Estimates for ideal, clean interfaces

a film of Pt2Te3 (0001) on CaCd2As2 (0001) was studied in ML-estimated r2SCAN+rVV10 (remark: this method failed a lab check: work of separation), where its separation work equals 0.44 J m⁻². Within ML-estimated r2SCAN+rVV10, a film of bcc W (111) on Na2S (111) (remark: this method failed a lab check: work of separation) is found to have a separation work of 1.59 J m⁻². a Sr (001) coating on TiO2-terminated BaTiO3 (001) (cubic perovskite structure) was studied in ML-estimated r2SCAN+rVV10 (remark: this method failed a lab check: a work of adhesion's change between two substrates), where its ideal work of separation (W_sep) equals 2.19 J m⁻². Pm-3m Ni3Si(100) on Cmcm AgCuS(010) was studied in ML-estimated r2SCAN+rVV10 (remark: this method failed a lab check: work of separation), where its separation work equals 3.13 J m⁻². Within ML-estimated r2SCAN+rVV10, a film of TiSi2 (010) [Cmcm] on PdAs2 (110) is found to have a separation work of 2.35 J m⁻². Within ML-estimated r2SCAN+rVV10, a film of Cu3TaSe4 (110) on LaCrO3 (100) is found to have a separation work of 0.95 J m⁻². Within ML-estimated r2SCAN+rVV10, a film of KMgF3 (100) on Sr2TiO4 (001) is found to have a separation work of 1.94 J m⁻². Within ML-estimated r2SCAN+rVV10, a film of LaSb (100) on K (100) is found to have a separation work of 0.41 J m⁻². Within ML-estimated r2SCAN+rVV10, a film of ZrTe3 (001) on Rh2P (100) is found to have a separation work of 2.29 J m⁻². P-3m1 MgBe2N2(0001) on F-43m BeTe(111)B was studied in ML-estimated r2SCAN+rVV10, where its separation work equals 0.76 J m⁻². Within ML-estimated r2SCAN+rVV10, a film of Nb3B2 (110) on Sm (0001) is found to have a separation work of 3.56 J m⁻². Within ML-estimated r2SCAN+rVV10, an Ag (111) coating on MoN (0001) (δ-MoN structure) (remark: this method has passed no lab check, and failed one on pairs that react) is found to have an ideal work of separation (W_sep) of 1.75 J m⁻². Within ML-estimated r2SCAN+rVV10, I4/mmm SrGa4(101) on P63/mmc Sm(0001) is found to have a separation work of 2.24 J m⁻². a film of TiAl (101) on TiSb2 (112) was studied in ML-estimated r2SCAN+rVV10, where its separation work equals 2.54 J m⁻². Within ML-estimated r2SCAN+rVV10, a film of VB (001) on LaRh (111) is found to have a separation work of 3.26 J m⁻². a film of Ca2Ge (001) on TeO2 (100) was studied in ML-estimated r2SCAN+rVV10, where its separation work equals 2.62 J m⁻². Fm-3m NdTe(100) on P6/mmm TaB2(10-12) was studied in ML-estimated r2SCAN+rVV10, where its separation work equals 2.16 J m⁻². Within ML-estimated r2SCAN+rVV10, a film of NbPd3 (112) on BeSiN2 (100) (remark: this method failed a lab check: work of separation) is found to have a separation work of 3.33 J m⁻². Within ML-estimated r2SCAN+rVV10, Fm-3m ZrB12(111) on Fm-3m La(100) is found to have a separation work of 4.09 J m⁻². Within ML-estimated r2SCAN+rVV10, a film of Zr2Ni (110) on Tm (0001) is found to have a separation work of 3.04 J m⁻². a film of TaSi2 (10-10) on Hf5Al3N (10-10) was studied in ML-estimated r2SCAN+rVV10, where its separation work equals 3.63 J m⁻². a film of In (110) on Ti3O (0001) was studied in ML-estimated r2SCAN+rVV10, where its separation work equals 2.74 J m⁻². Within ML-estimated r2SCAN+rVV10, a film of SrCO3 (100) on hexagonal BN (0001) is found to have a separation work of 0.36 J m⁻². a film of Ti5Si3 (0001) on MgCl2 (0001) was studied in ML-estimated r2SCAN+rVV10 (remark: this method failed a lab check: work of separation), where its separation work equals 0.54 J m⁻².